About these data: all values are estimated by a machine-learned model of the named method and are neither calculated nor measured. Some random noise has been added.

Result for a vacant site bordered by one In and one Te in substitutional positions in silicon, ML-estimated HSE06 level, total binding energy (energy released on assembling the neutral cluster from isolated neutral defects): 4.7 eV.
When Al(111) bonded to Ti-ended Mn5Si3-type Ti5Si3(0001) with C at a coverage of 0.57 ML in between (remark: this method has passed no lab check, and failed one on pairs that react) is treated with ML-estimated r2SCAN+rVV10, the work of separation (relaxed, with the impurity staying on whichever surface gives the lower energy) is 2.37 J/m².
The ML-estimated r2SCAN result for the interface segregation energy of the S_Si substitutional defect at the interface of SiGe(001) with an overlayer of amorphous HfO1.22N0.52 (remark: an idealized interface; a learned potential made the glass) is -1.67 eV.
For the nearest-neighbour pair of the Zr_i defect and the Al_i defect in CdTe (F-43m), the ML-estimated HSE06 binding energy (neutral pair relative to its separate neutral parts, positive if bound) is 1.34 eV.
The ML-estimated HSE06 value of the neutral-pair binding energy for Br at a site normally held by Si and F at a site normally held by Si on neighbouring sites in Si (Fd-3m) is 3.19 eV.
With the ML-estimated r2SCAN functional, the bulk-to-interface segregation energy for an interface between CoSi2 and Ge(111) containing H at an interstitial site (remark: an idealized interface) works out to about -1.49 eV.
The ML-estimated r2SCAN data give the segregation energy per atom (most stable interface position minus a position inside the semiconductor) for B on a host lattice site at the plane of contact between amorphous TiO2 and Ge(001) (remark: an idealized interface; a learned potential made the glass) as about -2.1 eV.
